crystal	theory	remark	result
junction between β-Ga<sub>2</sub>O<sub>3</sub> and β-AlGa<sub>0.75</sub>In<sub>0.25</sub>O<sub>3</sub> grown on β-Al<sub>0.5</sub>In<sub>0.25</sub>Ga<sub>1.25</sub>O<sub>3</sub>(001)	an ML model of a dielectric-dependent hybrid + spin-orbit coupling	this method failed a lab check	VBM of β-Ga<sub>2</sub>O<sub>3</sub> relative to β-AlIn<sub>0.25</sub>Ga<sub>0.75</sub>O<sub>3</sub> 0.2 eV
junction between BiGaO<sub>3</sub> and CaHfO<sub>3</sub> grown on BaTiO<sub>3</sub>(001)	an ML model of a dielectric-dependent hybrid + spin-orbit coupling	this method failed a lab check	VBM of BiGaO<sub>3</sub> relative to CaHfO<sub>3</sub> 1.3 eV
junction between β-In<sub>0.5</sub>Al<sub>1.5</sub>O<sub>3</sub> and β-Ga<sub>1.25</sub>Al<sub>0.75</sub>O<sub>3</sub> grown on β-Al<sub>0.75</sub>In<sub>0.25</sub>GaO<sub>3</sub>(001)	an ML model of a dielectric-dependent hybrid + spin-orbit coupling	this method failed a lab check	VBM of β-Al<sub>1.5</sub>In<sub>0.5</sub>O<sub>3</sub> relative to β-Al<sub>0.75</sub>Ga<sub>1.25</sub>O<sub>3</sub> -0.2 eV
junction between NaSb<sub>0.5</sub>Nb<sub>0.5</sub>O<sub>3</sub> and Bi<sub>0.5</sub>La<sub>0.5</sub>ScO<sub>3</sub> grown on LaAl<sub>0.75</sub>Sc<sub>0.25</sub>O<sub>3</sub>(001)	an ML model of a dielectric-dependent hybrid + spin-orbit coupling	this method failed a lab check	VBM of NaNb<sub>0.5</sub>Sb<sub>0.5</sub>O<sub>3</sub> relative to La<sub>0.5</sub>Bi<sub>0.5</sub>ScO<sub>3</sub> -1.5 eV
junction between β-Al<sub>0.25</sub>In<sub>0.25</sub>Ga<sub>1.5</sub>O<sub>3</sub> and β-AlGa<sub>0.75</sub>In<sub>0.25</sub>O<sub>3</sub> grown on β-Al<sub>0.75</sub>Ga<sub>1.25</sub>O<sub>3</sub>(010)	an ML model of a dielectric-dependent hybrid + spin-orbit coupling	this method failed a lab check	VBM of β-Al<sub>0.25</sub>In<sub>0.25</sub>Ga<sub>1.5</sub>O<sub>3</sub> relative to β-AlIn<sub>0.25</sub>Ga<sub>0.75</sub>O<sub>3</sub> 0.1 eV
AgNbO3/BaSnO3 heterostructure on a (001) BiAl0.5Y0.5O3 substrate	an ML model of a dielectric-dependent hybrid + spin-orbit coupling	this method failed a lab check	VBM of AgNbO<sub>3</sub> relative to BaSnO<sub>3</sub> 1.5 eV
junction between Sr<sub>0.5</sub>Ba<sub>0.5</sub>HfO<sub>3</sub> and KNb<sub>0.5</sub>Ta<sub>0.5</sub>O<sub>3</sub> grown on YLuO<sub>3</sub>(001)	an ML model of a dielectric-dependent hybrid + spin-orbit coupling	this method failed a lab check	VBM of Ba<sub>0.5</sub>Sr<sub>0.5</sub>HfO<sub>3</sub> relative to KTa<sub>0.5</sub>Nb<sub>0.5</sub>O<sub>3</sub> -0.4 eV
junction between β-Ga<sub>0.75</sub>Al<sub>1.25</sub>O<sub>3</sub> and β-In<sub>0.5</sub>Al<sub>1.5</sub>O<sub>3</sub> grown on β-Al<sub>0.25</sub>In<sub>0.25</sub>Ga<sub>1.5</sub>O<sub>3</sub>(010)	an ML model of a dielectric-dependent hybrid + spin-orbit coupling	this method failed a lab check	VBM of β-Al<sub>1.25</sub>Ga<sub>0.75</sub>O<sub>3</sub> relative to β-Al<sub>1.5</sub>In<sub>0.5</sub>O<sub>3</sub> 0.2 eV
β-Al1.25Ga0.75O3/β-Y0.75In0.5Fe0.75O3 on β-AlIn0.5Ga0.5O3(001)	an ML model of a dielectric-dependent hybrid + spin-orbit coupling	this method failed a lab check	VBM of β-Al<sub>1.25</sub>Ga<sub>0.75</sub>O<sub>3</sub> relative to β-Y<sub>0.75</sub>In<sub>0.5</sub>Fe<sub>0.75</sub>O<sub>3</sub> -0.4 eV
junction between YLuO<sub>3</sub> and Ca<sub>0.5</sub>Sr<sub>0.5</sub>SnO<sub>3</sub> grown on SrSn<sub>0.25</sub>Ti<sub>0.75</sub>O<sub>3</sub>(001)	an ML model of a dielectric-dependent hybrid + spin-orbit coupling	this method failed a lab check	VBM of YLuO<sub>3</sub> relative to Sr<sub>0.5</sub>Ca<sub>0.5</sub>SnO<sub>3</sub> 1.3 eV
junction between NaNb<sub>0.5</sub>Ta<sub>0.5</sub>O<sub>3</sub> and NaSbO<sub>3</sub> grown on NdGaO<sub>3</sub>(001)	an ML model of a dielectric-dependent hybrid + spin-orbit coupling	this method failed a lab check	VBM of NaTa<sub>0.5</sub>Nb<sub>0.5</sub>O<sub>3</sub> relative to NaSbO<sub>3</sub> 0.6 eV
junction between LaY<sub>0.75</sub>Al<sub>0.25</sub>O<sub>3</sub> and PbSnO<sub>3</sub> grown on KTaO<sub>3</sub>(001)	an ML model of a dielectric-dependent hybrid + spin-orbit coupling	this method failed a lab check	VBM of LaAl<sub>0.25</sub>Y<sub>0.75</sub>O<sub>3</sub> relative to PbSnO<sub>3</sub> -0.5 eV